Crystal, Functional, Remark, Young's modulus [GPa]
amorphous GeTeSe (atomic ratio Ge:Te:Se = 16:53:31), ML-r²SCAN+rVV10, a learned potential made the glass, 17.1
amorphous Ca₁₇Ta₁₇Ti₂.₂O₆₃.₈, ML-r²SCAN+rVV10, a learned potential made the glass, 82
amorphous Ge8In75Se17, ML-r²SCAN+rVV10, a learned potential made the glass, 40.2
amorphous Ta69Al24Si7 oxide, ML-r²SCAN+rVV10, a learned potential made the glass, 92